Learned estimates of DFT results for materials that may not exist

We ran ML-r2SCAN+rVV10 with HSE06 band edges on a Se_Al center in ordered AgAlS0.5Se1.5 (space group C2) (remark: further charges may be stable) and found that its charge-state transition level (0/+) referenced to the VBM is 0.76 eV.
When ZnNi2F6 (space group P42/mnm) is calculated with ML-r2SCAN+U (remark: without LO-TO splitting), the highest-frequency Γ mode without LO–TO splitting is 532 cm-1.
When the (1 1 0) face of Cu3Ga (space group Pnma) is calculated with an ML model of the study of adsorption in HSE06 (starting from r2SCAN's structures), the OH adsorption energy (HSE06) is 0.05 eV.
When Pm-3m Ti3AlN(100) on Fm-3m GeTe(110) is calculated with ML-r2SCAN+rVV10 (remark: this method failed a lab check), the ideal work of separation is 1.93 J/m^2.
We ran ML-r2SCAN+rVV10 on LaAgZnAs2 (space group P3m1) and found that its hole effective mass mh* is 0.322 m₀.
When a Co_Cu center in GdCuTeSe (space group P2_1/c) is calculated with ML-DFT-HSE06 (remark: further charges may be stable), the charge-state transition level (0/+) referenced to the VBM is 0.44 eV.
When La3TaAl7Os2Au6 (space group P-1) is calculated with ML-DFT-r2SCAN, the estimated energy band gap is 0.00 eV.
We ran ML-r2SCAN with HSE06 band edges on Ca2N on GaP(001) (remark: this method failed a lab check) and found that its n-type Schottky barrier is 1.00 eV.
We ran ML-DFT-HSE06 on a Ba_Au center in Au2O3 (space group Fdd2) (remark: further charges may be stable) and found that its charge-state transition level (0/+) referenced to the VBM is 0.65 eV.
When Rb2InTiBr6 (space group C2/m) is calculated with ML-DFT-HSE06, the estimated energy band gap is 2.06 eV.
When the (01-18) face of HfNbC2 (space group R-3m) is calculated with an ML model of the study of adsorption in HSE06+D4 (starting from r2SCAN's structures), the E_ads(N) from HSE06+D4 is 0.02 eV.
We ran ML-DFT-r2SCAN on Y2Ge2O7 (space group P1) (remark: without LO-TO splitting) and found that its highest-frequency Γ mode without LO–TO splitting is 863 cm-1.
We ran ML-r2SCAN with HSE06 band edges on Ge vacancy in Ag4Sn2Ge3Te4Se5 (space group P-1) (in the growth that favours it most) (remark: further charges may be stable) and found that its defect formation energy at mid-gap is 0.92 eV.
When the (10-1) surface of (NO2)B2F7 (space group C2/c) (from the bulk band edges) is calculated with ML-DFT-r2SCAN, the ionization potential is 9.98 eV.
When the ScH2/Ge(111) interface is calculated with ML-r2SCAN with HSE06 band edges (remark: this method failed a lab check), the n-type Schottky barrier is 0.44 eV.
When amorphous As44Ge25S31 is calculated with ML-DFT-HSE06 (remark: a learned potential made the glass), the estimated band gap Eg excluding band-tail states is 1.90 eV.
When Nowotny–Juza LiMgAs is calculated with ML-DFT-r2SCAN, the low-frequency dielectric constant is 11.3.
We ran ML-DFT-r2SCAN on Pd6Ag5Zn (space group P2/m) and found that its estimated energy band gap is 0.00 eV.
When a TaTc gate electrode on amorphous ZrO2 is calculated with ML-DFT-r2SCAN (remark: a learned potential made the glass), the work of separation W_sep without relaxation is 3.30 J/m^2.
We ran ML-DFT-HSE06 on Li2NiMnTi2O8 (space group C2/m) and found that its estimated energy band gap is 2.99 eV.
When cubic BaO(100) with a tetragonal Sr2ZnN2(001) overlayer is calculated with ML-r2SCAN+rVV10 (remark: this method failed a lab check), the ideal work of separation is 0.84 J/m^2.
When Rb4FeCrO8 (space group P1) is calculated with ML-r2SCAN+U, the hole effective mass mh* is 19.1 m₀.
When a neutral Zr vacancy in Zr2Fe12P7 (space group P-6) (Zr-rich) is calculated with ML-r2SCAN+rVV10, the defect formation enthalpy ΔHf is 3.54 eV.
We ran ML-r2SCAN+U on NdTlV2In3F3 (space group P2_1/c) and found that its heat of formation is -1.61 eV/atom.
We ran ML-r2SCAN with hybrid band edges on 4H-SiC covered by amorphous In2Zn2O5 (remark: a learned potential made the glass; this method failed a lab check) and found that its conduction band offset (CBO, barrier for electrons) is -1.85 eV.
We ran ML-DFT-r2SCAN on Th3Zr16Co9Sn2 (space group P312) and found that its estimated energy band gap is 0.00 eV.
When RbYSiO4 (space group P2_1/m) is calculated with ML-DFT-HSE06, the estimated energy band gap is 6.26 eV.
When an Ag_i center in Ag14Mg2O9 (space group C2/m) (in the growth limit that most favours this defect) is calculated with ML-r2SCAN with HSE06 band edges (remark: further charges may be stable), the defect formation energy at mid-gap is 0.71 eV.
When Ba(110) bonded to MnP-type NiSi(011) is calculated with ML-r2SCAN+rVV10 (remark: this method failed a lab check), the ideal work of separation is 2.22 J/m^2.
We ran ML-DFT-r2SCAN on Sr2RhPt3Ge4 (space group P-4m2) and found that its ħω_p is 4.31 eV.
When the (101) surface of Tm2AlGe3 (space group Pnma) is calculated with ML-DFT-PBEsol, the vacuum work function is 3.60 eV.
When VAu2 on Ge(110) is calculated with ML-r2SCAN with HSE06 band edges (remark: this method failed a lab check), the n-type Schottky barrier is 0.65 eV.